Task: estimate the ML-r²SCAN with HSE06 band edges result for a gallium-on-magnesium antisite (Ga_Mg) in MgGa₄As₄Se [No. 160] (remark: further charges may be stable).
Answer: transition level above valence band (+1/0) 1.40 eV

Q: What does ML-r²SCAN with HSE06's shift give for amorphous Si₀.₈₅La₀.₁₅O₀.₂₃₁N₁.₁₂₉ (remark: a learned potential made the glass; this method failed a lab check)?
A: The predicted Tauc gap is 4.37 eV.

Task: estimate the ML-r2SCAN meta-GGA result for crystalline WZr on amorphous HfSiO4 (remark: a learned potential made the glass; this method failed a lab check).
Answer: effective work function 3.97 eV

Task: estimate the ML-r²SCAN with hybrid band edges result for the Nb₀.₈Sc₀.₂O₂.₃/GaN insulator-semiconductor interface (remark: a learned potential made the glass; this method failed a lab check).
Answer: electron barrier 0.95 eV

Q: What does ML-r2SCAN meta-GGA give for the (213̄0) Nb₄S₃ surface [No. 156]?
A: The surface energy is 1.28 J/m².

Task: estimate the ML-r²SCAN+U result for Sr₂ScWO₆ [No. 148] (remark: without LO-TO splitting).
Answer: highest zone-center phonon 831 cm⁻¹

Q: What does ML-r2SCAN meta-GGA give for a neutral aluminum vacancy (V_Al) in Hf₂Al₃ [No. 213] (Al-rich chemical potentials)?
A: The formation energy is 2.48 eV.

Q: What does ML-r²SCAN+U give for Eu₂PuMoO₆ [No. 12]?
A: The formation energy is -3.04 eV per atom.

Task: estimate the ML-r²SCAN+rVV10 with HSE06 band edges result for Sn(100) on CaSnSb₂(110) [I4̄2d], coincidence cell 3 (remark: this method failed a lab check).
Answer: electron barrier 0.55 eV

Task: estimate the ML-HSE06 hybrid DFT result for SrBe₂S₃ [No. 9].
Answer: electronic permittivity 4.66

Q: What does ML-r2SCAN meta-GGA give for sodium in silver at 400 K?
A: The free energy of segregation to grain boundaries is -0.30 eV.

Task: estimate the ML-HSE06 hybrid DFT result for a lithium substitutional on strontium (Li_Sr) in SrZn₂O₃ [No. 71] (remark: further charges may be stable).
Answer: transition level above valence band (0/-1) 0.00 eV

Task: estimate the ML-r2SCAN meta-GGA result for a pair of Mg_Ir and Ir_Mg antisite defects in MgIrAl [No. 189] (charge: 0).
Answer: energy to exchange two nearby atoms 1.81 eV

Task: estimate the ML-HSE06 + spin-orbit coupling result for the InAs–In₀.₁₂₅Ga₀.₈₇₅As₀.₁₂₅Sb₀.₈₇₅ heterointerface on InP(110) (remark: this method failed a lab check).
Answer: electron barrier from the first layer into the second 0.71 eV

Task: estimate the ML-r²SCAN+rVV10 with HSE06 band edges result for tetragonal YSi₂(001) on YCuO₂(101̄0) (remark: this method failed a lab check).
Answer: electron barrier 1.55 eV

Q: What does ML-r²SCAN+rVV10 give for GaP(110) on top of CuGaS₂(101) (remark: this method failed a lab check)?
A: The work of separation is 0.86 J/m².

Q: What does an ML model of a dielectric-dependent hybrid + spin-orbit coupling give for the β-(AlₓGa₁₋ₓ)₂O₃ (x = 0.375)–β-Al₁.₅In₀.₂₅Ga₀.₂₅O₃ heterointerface on β-AlGaO₃(010) (remark: this method failed a lab check)?
A: The hole barrier from the first layer into the second is 0.21 eV.

Task: estimate the ML-HSE06 + spin-orbit coupling result for the In₀.₀₆₂₅Al₀.₅Ga₀.₄₃₇₅As–Al₀.₇₅Ga₀.₂₅As₀.₇₅Sb₀.₂₅ heterointerface on AlAs(001) (remark: this method failed a lab check).
Answer: electron barrier from the first layer into the second -0.16 eV

Task: estimate the ML-r2SCAN meta-GGA result for the (110) surface of V5WSi2 [P-4].
Answer: surface energy 2.73 J/m²

Task: estimate the ML-DD-r²SCANH with spin-orbit coupling result for SnLuAgS₃ [No. 63].
Answer: predicted band gap 2.01 eV

Q: What does ML-r2SCAN meta-GGA give for BiCdVO₅ [No. 33]?
A: The electron effective mass is 3.6 electron masses.

Task: estimate the ML-r²SCAN with HSE06 band edges result for a beryllium substitutional on boron (Be_B) in Sr₂BN₂F [No. 62] (remark: further charges may be stable).
Answer: transition level above valence band (+1/0) 0.55 eV

Task: estimate the ML-r²SCAN+rVV10 result for bilayer CaBi2(H2O)2 (remark: this method failed a lab check).
Answer: work of separation 0.383 J/m²

Task: estimate the ML-r2SCAN meta-GGA result for TlV on amorphous HfO2 with 4.5 O/nm² between them (remark: a learned potential made the glass; this method failed a lab check).
Answer: effective work function 4.36 eV